Machine-learning estimates, not calculations

Mo on La's site next to Mo on La's site in hexagonal La2O3 [P-3m1] was studied in estimated HSE06 (remark: shallow levels aren't counted), where its +3/+2 transition level relative to the CBM (downward) equals 2.94 eV.
Within ML-predicted HSE06, the nearest-neighbour configuration of the Ge-on-Al substitution and one Be atom in place of a host Al atom in α-Al2O3 (remark: shallow levels aren't counted) is found to have an energy of the +2/+1 transition below the conduction band bottom of 7.65 eV.
Within surrogate HSE06, P on O's site next to Y on Sn's site in rutile SnO2 (remark: shallow levels aren't counted) is found to have an energy of the 0/-1 transition below the conduction band bottom of 0.34 eV.
P on the Si site next to interstitial Cu in α-quartz SiO2 was studied in ML-estimated HSE06 (remark: shallow levels aren't counted), where its distance of the +2/0 level below the conduction band equals 3.93 eV.
F on O's site next to Mo on Ga's site in monoclinic Ga2O3 was studied in estimated HSE06 (remark: shallow levels aren't counted), where its depth of the +4/+3 level below the CBM equals 3.22 eV.
The Al_Zr-Si_Zr pair in monoclinic ZrO2 was studied in surrogate HSE06 (remark: shallow levels aren't counted), where its transition level below conduction band (+2/+1) equals 4.78 eV.
Within ML-estimated HSE06, a single Be atom replacing Hf paired with Y at a site normally held by Hf at nearest-neighbour distance in zircon-type HfSiO4 (remark: shallow levels aren't counted) is found to have a transition level below conduction band (-2/-3) of 5.37 eV.
Li on Ti's site next to Si on O's site in anatase TiO2 was studied in surrogate HSE06 (remark: shallow levels aren't counted), where its depth of the +3/+1 level below the CBM equals 0.87 eV.
Substitutional Mo on the Al site and Li substituting for Al side by side in wurtzite AlN was studied in ML-estimated HSE06 (remark: shallow levels aren't counted), where its E_C − ε(+2/+1) equals 5.29 eV.
The Sb_Ge-Ni_i pair in rutile GeO2 was studied in ML-estimated HSE06 (remark: shallow levels aren't counted), where its +2/+1 level below the conduction band minimum equals 1.27 eV.
Ca occupying one Ga site immediately neighbouring interstitial Mn in wurtzite GaN [P63mc] was studied in ML-HSE06 (remark: shallow levels aren't counted), where its E_C − ε(0/-1) equals 0.34 eV.
Within ML-estimated HSE06, one Ca atom in place of a host Hf atom with Fe at a site normally held by Hf as its nearest neighbour in monoclinic HfO2 [P21/c] (remark: shallow levels aren't counted) is found to have a +1/0 level below the conduction band minimum of 5.15 eV.
A hydrogen atom at an interstitial site beside iron replacing a beryllium atom in α-BeO was studied in ML-estimated HSE06 (remark: shallow levels aren't counted), where its charge transition level (-1/-2) below the conduction band minimum equals 0.88 eV.
The Na_Hf-V_Zr complex in Hf0.5Zr0.5O2 in hafnia's polar orthorhombic form, with Hf and Zr in alternate (001) planes was studied in surrogate HSE06 (remark: shallow levels aren't counted), where its energy of the -5/-7 transition below the conduction band bottom equals 3.02 eV.
An interstitial Si atom in the first coordination shell of Ge at a site normally held by Si in 4H-SiC [P63mc] was studied in ML-estimated HSE06 (remark: shallow levels aren't counted), where its transition level below conduction band (+2/+1) equals 1.06 eV.
A complex of Zn at a site normally held by Si and Sb on the Si sublattice at nearest-neighbour separation in silicon was studied in ML-HSE06 (remark: shallow levels aren't counted), where its CBM-referenced depth of ε(0/-1) equals 0.85 eV.